This document contains no calculations or measurements, only machine-learned estimates of what each named method would give. Some random noise has been added.

Method: ML-r2SCAN+rVV10; property: relaxed work of separation (cost per unit area of detaching the film, with the impurity on the more favourable face); structure: an overlayer of Al(001) on polar orthorhombic hafnia-type ZrO2(100) with S at an areal density of 7.8 nm^-2 at the buried interface (remark: this method failed a lab check: a work of adhesion's change between two substrates); value: 0.8 J/m².
The ML-HSE06 result for the complex binding energy (sum of the two neutral formation energies minus that of the neutral pair) of the Pd-on-Ga substitution and Bi on the Ga sublattice on neighbouring sites in In0.5Ga0.5As, with In and Ga in alternate (001) planes (the real alloy is mostly random) is 0.8 eV.
The entry for Zn substituting for Si at the Si(001) face beneath a layer of ScGe (CrB type) (remark: an idealized interface) records the ML-r2SCAN energy of segregation (dopant at the optimal interface site minus dopant in the semiconductor) as -1.6 eV.
Modelling substitutional Sb on the Se site immediately neighbouring a single Na atom replacing Mo in monolayer MoSe2 (remark: all defects neutral) with ML-HSE06, one finds that the defect-defect binding energy is 1.21 eV.
In the case of the defect formed when the V_O defect captures the O interstitial in bixbyite Sc2O3, the pair binding strength (energy by which the neutral pair lies below its separate neutral constituents) from ML-HSE06 is 8.1 eV.
This section concerns interstitial Fe where BaSi6 meets Si(001) (remark: an idealized interface), whose segregation energy (dopant energy at the best interface site minus that inside the semiconductor) in ML-r2SCAN is -0.3 eV.
What does ML-r2SCAN+rVV10 give for the interfacial work of separation of the Cu(111)/baddeleyite-type HfO2(-111) boundary decorated with F at 0.62 monolayer coverage (remark: this method failed a lab check: a work of adhesion's change between two substrates)? about 1.5 J/m2.
Our ML-r2SCAN+rVV10 estimate of the relaxed work of separation for the Cu3Au(111)/rutile-type TiO2(110) interface after the addition of 13.6 atoms of H per square nanometre (remark: this method failed a lab check: a work of adhesion's change between two substrates) is 0.8 J/m².
If ML-r2SCAN+rVV10 is used for TiN(001) bonded to rock salt-type HfC(001) with 9.3 atoms/nm² of B in between (remark: this method has passed no lab check, and failed one on pairs that react), the resulting work of separation after relaxation is 2.1 J/m2.
For Se at a site normally held by Si at the TaC/Si(001) interface (remark: an idealized interface), we find the ML-r2SCAN solute segregation energy (energy with the dopant at its preferred interface site less that with it in the semiconductor) to be -2.2 eV.
Note on Zr(0001) on bixbyite-type Sc2O3(110) with an amount of S equivalent to 0.20 ML between them (remark: not checked against measurements): film-substrate work of separation (including relaxation, with the impurity remaining on the surface where it is more stable) with ML-r2SCAN is 1.7 J/m².
Checked the ML-HSE06 pair binding energy (neutral charge states, negative if unbound) for Y occupying one Be site and substitutional Se on the O site in adjacent positions in the BeO lattice and got -0.9 eV.
If ML-r2SCAN is used for the Te-on-Si substitution sitting between the TiAl3 film and the Si(111) surface (remark: an idealized interface), the resulting segregation energy is about -2.5 eV.
